(Be,W)O_x-inserted amorphous SiO2/HfO2 (inserted cations: 50% Be, 50% W) was studied in ML-DFT-r2SCAN (remark: a learned potential made the glass; this method failed a lab check; the HfO2 is largely crystalline), where its V_th shift equals 0.01 V.